# Neural-network predictions for known or invented materials (not first-principles results)

* a-SiO2/a-HfO2 (oxide layer: 75% Nd + 25% La): ML-r²SCAN (remark: a learned potential made the glass; this method failed a lab check; the HfO2 is largely crystalline) shift in threshold voltage -0.597 V
* amorphous SiO2/HfO2 with an oxide layer of 75% Y and 25% P: ML-r²SCAN (remark: a learned potential made the glass; this method failed a lab check; the HfO2 is largely crystalline) shift in threshold voltage -0.345 V
* amorphous SiO2/HfO2 with an oxide layer of 50% Cs and 50% Ti: ML-r²SCAN (remark: a learned potential made the glass; this method failed a lab check; the HfO2 is largely crystalline) shift in threshold voltage -1.132 V
* amorphous SiO2/HfO2 with an oxide layer of 75% Ba and 25% Pb: ML-r²SCAN (remark: a learned potential made the glass; this method failed a lab check; the HfO2 is largely crystalline) shift in threshold voltage -1.317 V
* a-SiO2/a-HfO2 (Ce oxide layer, 3.6×10¹⁴ cations cm⁻²): ML-r²SCAN (remark: a learned potential made the glass; this method failed a lab check; the HfO2 is largely crystalline) shift in threshold voltage -0.486 V
* a-SiO2/a-HfO2 (oxide layer: 50% Al + 50% Po): ML-r²SCAN (remark: a learned potential made the glass; this method failed a lab check; the HfO2 is largely crystalline) shift in threshold voltage -0.600 V
* a-SiO2/a-HfO2 (oxide layer: 75% Sr + 25% Ce): ML-r²SCAN (remark: a learned potential made the glass; this method failed a lab check; the HfO2 is largely crystalline) shift in threshold voltage -0.912 V
* a-SiO2/a-HfO2 (oxide layer: 75% W + 25% Sm): ML-r²SCAN (remark: a learned potential made the glass; this method failed a lab check; the HfO2 is largely crystalline) shift in threshold voltage -0.257 V
* a-SiO2/a-HfO2 (oxide layer: 50% Ac + 50% Ti): ML-r²SCAN (remark: a learned potential made the glass; this method failed a lab check; the HfO2 is largely crystalline) shift in threshold voltage -0.376 V
* a-SiO2/a-HfO2 (oxide layer: 75% Ca + 25% Zr): ML-r²SCAN (remark: a learned potential made the glass; this method failed a lab check; the HfO2 is largely crystalline) shift in threshold voltage -0.691 V
* a-SiO2/a-HfO2 (oxide layer: 50% Ta + 50% Tm): ML-r²SCAN (remark: a learned potential made the glass; this method failed a lab check; the HfO2 is largely crystalline) shift in threshold voltage -0.083 V
* amorphous SiO2/HfO2 with an oxide layer of Tb: ML-r²SCAN (remark: a learned potential made the glass; this method failed a lab check; the HfO2 is largely crystalline) shift in threshold voltage -0.410 V
* a-SiO2/a-HfO2 (oxide layer: 50% Dy + 50% Te): ML-r²SCAN (remark: a learned potential made the glass; this method failed a lab check; the HfO2 is largely crystalline) shift in threshold voltage -0.483 V
* amorphous SiO2/HfO2 with an oxide layer of 75% Ac and 25% Bi: ML-r²SCAN (remark: a learned potential made the glass; this method failed a lab check; the HfO2 is largely crystalline) shift in threshold voltage -0.742 V
* a-SiO2/a-HfO2 (oxide layer: 75% Ho + 25% Sc): ML-r²SCAN (remark: a learned potential made the glass; this method failed a lab check; the HfO2 is largely crystalline) shift in threshold voltage -0.303 V
* a-SiO2/a-HfO2 (oxide layer: 50% Ge + 50% U): ML-r²SCAN (remark: a learned potential made the glass; this method failed a lab check; the HfO2 is largely crystalline) shift in threshold voltage -0.202 V
* a-SiO2/a-HfO2 (oxide layer: 50% Eu + 50% Sc): ML-r²SCAN (remark: a learned potential made the glass; this method failed a lab check; the HfO2 is largely crystalline) shift in threshold voltage -0.275 V
* a-SiO2/a-HfO2 (oxide layer: 75% Ce + 25% Pm): ML-r²SCAN (remark: a learned potential made the glass; this method failed a lab check; the HfO2 is largely crystalline) shift in threshold voltage -0.488 V
* a-SiO2/a-HfO2 (oxide layer: 75% Be + 25% Sn): ML-r²SCAN (remark: a learned potential made the glass; this method failed a lab check; the HfO2 is largely crystalline) shift in threshold voltage 0.064 V
* amorphous SiO2/HfO2 with an oxide layer of 50% P and 50% W: ML-r²SCAN (remark: a learned potential made the glass; this method failed a lab check; the HfO2 is largely crystalline) shift in threshold voltage -0.353 V
* a-SiO2/a-HfO2 (oxide layer: 75% Y + 25% Yb): ML-r²SCAN (remark: a learned potential made the glass; this method failed a lab check; the HfO2 is largely crystalline) shift in threshold voltage -0.365 V
* amorphous SiO2/HfO2 with an oxide layer of 75% Ti and 25% Ca: ML-r²SCAN (remark: a learned potential made the glass; this method failed a lab check; the HfO2 is largely crystalline) shift in threshold voltage -0.266 V
* a-SiO2/a-HfO2 (oxide layer: 75% Mo + 25% Lu): ML-r²SCAN (remark: a learned potential made the glass; this method failed a lab check; the HfO2 is largely crystalline) shift in threshold voltage -0.166 V
* amorphous SiO2/HfO2 with an oxide layer of 75% Zr and 25% Ti: ML-r²SCAN (remark: a learned potential made the glass; this method failed a lab check; the HfO2 is largely crystalline) shift in threshold voltage -0.063 V
* a-SiO2/a-HfO2 (oxide layer: 75% Mg + 25% Al): ML-r²SCAN (remark: a learned potential made the glass; this method failed a lab check; the HfO2 is largely crystalline) shift in threshold voltage -0.254 V
* a-SiO2/a-HfO2 (oxide layer: 50% Th + 50% Mg): ML-r²SCAN (remark: a learned potential made the glass; this method failed a lab check; the HfO2 is largely crystalline) shift in threshold voltage -0.357 V
* a-SiO2/a-HfO2 (oxide layer: 75% Tl + 25% Mo): ML-r²SCAN (remark: a learned potential made the glass; this method failed a lab check; the HfO2 is largely crystalline) shift in threshold voltage -1.003 V
* a-SiO2/a-HfO2 (oxide layer: 75% Ho + 25% Ba): ML-r²SCAN (remark: a learned potential made the glass; this method failed a lab check; the HfO2 is largely crystalline) shift in threshold voltage -0.663 V
* amorphous SiO2/HfO2 with an oxide layer of 50% La and 50% Gd: ML-r²SCAN (remark: a learned potential made the glass; this method failed a lab check; the HfO2 is largely crystalline) shift in threshold voltage -0.564 V
* a-SiO2/a-HfO2 (oxide layer: 50% Dy + 50% Po): ML-r²SCAN (remark: a learned potential made the glass; this method failed a lab check; the HfO2 is largely crystalline) shift in threshold voltage -0.721 V
* a-SiO2/a-HfO2 (oxide layer: 50% Ca + 50% Pb): ML-r²SCAN (remark: a learned potential made the glass; this method failed a lab check; the HfO2 is largely crystalline) shift in threshold voltage -0.888 V
* a-SiO2/a-HfO2 (oxide layer: 50% Po + 50% P): ML-r²SCAN (remark: a learned potential made the glass; this method failed a lab check; the HfO2 is largely crystalline) shift in threshold voltage -1.024 V